Within ML-r2SCAN meta-GGA, Zr₂OsO₅ (space group R3̄m, rhombohedral) is found to have a formation energy of -2.6 eV/atom.